# Approximate values from a learned model

Within ML-DD-r2SCANH with spin-orbit coupling, Be4Zn11S15 in P-3m1 is found to have a predicted bandgap of 4.09 eV.
YBO<sub>3</sub> in Cmcm, no. 63 was studied in ML-r²SCAN, where its high-frequency relative permittivity equals 3.43.
La3ScP4 in Immm was studied in ML-r2SCAN+rVV10, where its Drude plasma frequency equals 0.63 eV.
Within ML-r2SCAN+U+rVV10, TlNi<sub>2</sub>GeO<sub>3</sub>(AsO<sub>4</sub>) in R-3, no. 148 is found to have a shear modulus of elasticity of 33.0 GPa.
K<sub>2</sub>Zn<sub>2</sub>Ga<sub>7</sub>P<sub>9</sub> in Imm2, no. 44 was studied in ML-r2SCAN+rVV10, where its shear modulus of elasticity equals 39.4 GPa.
Within ML-HSE06, TlSnF<sub>3</sub> in P4<sub>2</sub>/mmc, no. 131 is found to have a predicted bandgap of 3.57 eV.
Within ML-DD-RSH-CAM, a missing O atom in SrMgB<sub>2</sub>O<sub>5</sub> in Pbca, no. 61 (remark: further charges may be stable) is found to have a charge-state transition level (0/-) referenced to the VBM of 8.16 eV.
Ag3Fe3Ga2O3F12 in R32 was studied in ML-r²SCAN, where its formation enthalpy equals -2.12 eV atom⁻¹.
Within ML-r²SCAN, La<sub>8</sub>MoP<sub>3</sub>Cl<sub>2</sub>O<sub>20</sub> in Pmn2<sub>1</sub>, no. 31 is found to have a high-frequency relative permittivity of 3.84.
CaNdAl<sub>3</sub>O<sub>7</sub> in Cmm2, no. 35 was studied in ML-r2SCAN, quasi-harmonic to first order, where its α<sub>V</sub>/3 at 300 K (r2SCAN) equals 7.4 10⁻⁶/K.
Within ML-HSE06, SbPO<sub>2</sub>Cl<sub>6</sub> in P2<sub>1</sub>/c, no. 14 is found to have a formation enthalpy of -1.15 eV atom⁻¹.
Cu<sub>5</sub>Pt<sub>4</sub> in I4/mmm, no. 139 was studied in ML-r²SCAN, where its predicted bandgap equals 0.00 eV.
the (100) Fe<sub>2</sub>MoO<sub>6</sub> surface in P4<sub>2</sub>/mnm, no. 136 was studied in ML-r²SCAN, where its DFT-r2SCAN adsorption energy of atomic hydrogen equals -0.85 eV.
Within ML-HSE06, the (11-1) BaBiAlO<sub>4</sub> surface in P2<sub>1</sub>/m, no. 11 (from the bulk band edges) is found to have an E<sub>vac</sub> − E<sub>VBM</sub> of 5.93 eV.
the AlGaN<sub>2</sub>(10-10)–HfAl<sub>3</sub> interface was studied in ML-r2SCAN with HSE06 band edges (remark: this method failed a lab check), where its electron Schottky barrier equals 1.40 eV.
Y<sub>6</sub>MgSe<sub>8</sub> in Fm-3m, no. 225 was studied in ML-r²SCAN, where its room-temperature resistivity equals 33.7 μΩ·cm.
Within ML-r2SCAN+U, the (11-20) CaNiGe<sub>3</sub>O<sub>8</sub> surface in P6<sub>3</sub>mc, no. 186 is found to have an E<sub>vac</sub> − E<sub>VBM</sub> of 6.72 eV.
The (015) facet of NiSc2Sr3PO5 in Amm2, No. 38 was studied in ML-r²SCAN, where its WF equals 2.51 eV.
BaRh<sub>2</sub>P<sub>2</sub> in R3c, no. 161 was studied in ML-r²SCAN, where its Drude plasma frequency equals 2.79 eV.
the (310) Sc<sub>4</sub>Se<sub>2</sub>S<sub>3</sub> surface in C2/m, no. 12 was studied in ML-r²SCAN, where its surface formation energy equals 0.52 J m⁻².
Within ML-r2SCAN+rVV10, quasi-harmonic to first order, KBaHgAs in F-43m, no. 216 is found to have an α<sub>V</sub>/3 at 300 K (r2SCAN) of 24.6 10⁻⁶/K.
Within ML-r2SCAN with HSE06 band edges, ZrRh3 on N-terminated diamond(001) (remark: this method failed a lab check) is found to have an electron Schottky barrier of 3.31 eV.
Within ML-r2SCAN+rVV10, the WSi<sub>2</sub>(110)/monolayer SnS<sub>2</sub> junction is found to have an unrelaxed separation energy per unit area of 3.17 J m⁻².
non-crystalline Sc-doped Ta<sub>2</sub>O<sub>5</sub> (6 cation % Sc) was studied in ML-r²SCAN (remark: a learned potential made the glass), where its predicted bandgap with tail states equals 3.56 eV.